Estimates for ideal, clean interfaces

{"compound": "film of α-CaF₂(110) on cubic K₂Pt(110)", "method": "ML-predicted r²SCAN+rVV10", "interfacial work of separation [J/m2]": 0.78}
{"compound": "Fm-3m NiO(100) on F-43m ScPdSb(110)", "method": "ML-predicted r²SCAN+rVV10", "interfacial work of separation [J/m2]": 1.05}
{"compound": "film of cubic PbS(111) on trigonal SrZn₂P₂(0001)", "method": "ML-predicted r²SCAN+rVV10", "interfacial work of separation [J/m2]": 0.53}
{"compound": "Fm-3m TiN(100) on I-4 Ni3P(110)", "method": "ML-predicted r²SCAN+rVV10", "interfacial work of separation [J/m2]": 2.5}
{"compound": "film of CrSi2-type TaGe₂(101̄1) on TiSi₂(001) (Fddd)", "method": "ML-predicted r²SCAN+rVV10", "interfacial work of separation [J/m2]": 2.69}
{"compound": "film of L12 VRh₃(100) on hexagonal YB₂(112̄0)", "method": "ML-predicted r²SCAN+rVV10", "interfacial work of separation [J/m2]": 4.15}
{"compound": "Im-3m Li(100) on Fm-3m TaC(100)", "method": "ML-predicted r²SCAN+rVV10", "interfacial work of separation [J/m2]": 1.64}
{"compound": "film of ζ-Fe2N-type V₂C(110) on orthorhombic MoP₂(010)", "method": "ML-predicted r²SCAN+rVV10", "interfacial work of separation [J/m2]": 4.55}
{"compound": "film of full-Heusler Co₂FeSi(100) on stannite-type Cu₂CdSnTe₄(001)", "method": "ML-predicted r²SCAN+rVV10", "remark": "this method failed a lab check: work of separation", "interfacial work of separation [J/m2]": 1.64}
{"compound": "P6/mmm YSi2(11-20) on P4/mmm Sr2Nb5O9(001)", "method": "ML-predicted r²SCAN+rVV10", "interfacial work of separation [J/m2]": 1.14}
{"compound": "I-4 Ti3Ge(110) on P4/mmm K2PdCl4(100)", "method": "ML-predicted r²SCAN+rVV10", "remark": "this method failed a lab check: work of separation", "interfacial work of separation [J/m2]": 1.31}
{"compound": "film of rhombohedral MoB₂(101̄1) on CrB-type NiB(010)", "method": "ML-predicted r²SCAN+rVV10", "interfacial work of separation [J/m2]": 4.01}
{"compound": "film of A15 Nb₃Au(100) on tetragonal Hf₃Te₂(001)", "method": "ML-predicted r²SCAN+rVV10", "interfacial work of separation [J/m2]": 1.55}
{"compound": "film of tetragonal ZrS(001) on rhombohedral Ge₄As₂Te₇(0001)", "method": "ML-predicted r²SCAN+rVV10", "remark": "this method failed a lab check: work of separation", "interfacial work of separation [J/m2]": 0.52}
{"compound": "film of body-centered cubic Nb(110) on orthorhombic Mg₂SiO₄(010)", "method": "ML-predicted r²SCAN+rVV10", "remark": "this method failed a lab check: work of separation", "interfacial work of separation [J/m2]": 1.58}
{"compound": "film of α-Ti₃SiC₂(0001) on rhombohedral Bi(0001)", "method": "ML-predicted r²SCAN+rVV10", "interfacial work of separation [J/m2]": 2.04}